Rough figures, taken from calculations and perturbed at random

* rhombohedral LiTaO3, Al in interstitial configuration in the +3 charge state: approximate HSE06 migration enthalpy (within the (0 0 1) plane) 1.82 eV
* zinc-blende InP, +1 state of interstitial Ga: approximate r2SCAN hopping barrier for long-range diffusion (in all three dimensions) 1.1 eV
* diamond, B(C) diffusing via V(C) with charge -1, unpaired electrons: 2: approximate r2SCAN migration barrier (in all three dimensions) 4.28 eV
* β-Ga2O3, Ge atom at an interstitial site, q = +2: approximate HSE06 migration energy (along [0 1 0]) 0.66 eV
* α-Al2O3, vacancy-mediated Cl_O (V_O partner) with charge +1: approximate r2SCAN (remark: At the highest saddle the closed shell isn't the lowest electronic state) migration barrier (within the (0 0 1) plane) 5.47 eV
* ZnO [P63mc], -1 state of F on interstitial sites, wurtzite: approximate r2SCAN hopping barrier for long-range diffusion (within the (0 0 1) plane) 0.34 eV
* GaAs, diffusing La interstitials in charge state +3, zinc-blende: approximate r2SCAN energy barrier for diffusion (excluding formation) (in all three dimensions) 1.31 eV
* rhombohedral YOF, Fe_Y + V_Y complex [-3], unpaired electrons: 5: approximate r2SCAN migration barrier (within the (0 0 1) plane) 3.56 eV